A fitted model's guesses for possibly hypothetical materials (not first-principles results):

| Formula | Symmetry | Case | Functional | Result |
|---|---|---|---|---|
| TiMo6Se8 | Cmce | (100) surface | ML-RPBE | ΔE_O (RPBE) -0.21 eV |
| LaTh7Si16Pt16 | P21/c | (010) surface | ML-RPBE | ΔE_H (RPBE) -0.32 eV |
| Tl2As3Se6 | C2/m | (001) surface | ML-RPBE | ΔE_H (RPBE) 0.34 eV |
| titanium cadmium carbide Ti₂CdC | P6₃/mmc | (101̄0) slab | an ML model of the study of adsorption in HSE06 (starting from r²SCAN's structures) | hydrogen adsorption energy calculated with the HSE06 hybrid functional -0.97 eV |
| intermetallic PdCuAg₂ | P4/mmm | (110) slab | ML-RPBE | ΔE_H (RPBE) -0.05 eV |
| MnLa₆Ge₂S₁₄ | P3 | (112̄0) slab | an ML model of the study of adsorption in HSE06+D4 (starting from r²SCAN's structures) | HSE06-D4 E_ad of H 0.23 eV |
| intermetallic FeCu₈ | I4/mmm | (301) slab | ML-RPBE | ΔE_S (RPBE) -1.38 eV |
| Ga₂SiSe | I4̄2d | (110) slab | an ML model of the study of adsorption in HSE06+D4 (starting from r²SCAN's structures) | HSE06-D4 E_ad of S -0.69 eV |
| DyPS₄ | I4₁/acd | (100) slab | an ML model of the study of adsorption in HSE06 (starting from r²SCAN's structures) | E_ads of CO (HSE06) -0.37 eV |
| intermetallic Mg₃Rh₃Al | I4mm | (001) slab | ML-RPBE | ΔE_ads(CO) at the RPBE level -0.89 eV |
| intermetallic PtAu | P6₃/mmc | (101̄0) slab | ML-r²SCAN | ΔE_H₂O* (r2SCAN) -0.38 eV |
| copper germanide Cu₉Ge | P1̄ | (11̄0) slab | ML-RPBE | ΔE_C (RPBE) 3.50 eV |
| tantalum telluride TaTe₄ | P4/mcc | (110) slab | ML-RPBE | ΔE_ads(OH) at the RPBE level 0.74 eV |
| Ru2Ni3Rh3 | Pmmm | (112) surface | ML-r²SCAN | E_ads(O) from r2SCAN -0.29 eV |
| SrPtAs2 | Cmcm | (010) surface | ML-RPBE | ΔE_C (RPBE) 3.81 eV |
| ScHf2N3 | R3m | (10-17) surface | ML-BEEF-vdW, on RPBE's structures | energy of adsorption E_ad of hydrogen at the BEEF-vdW level -0.90 eV |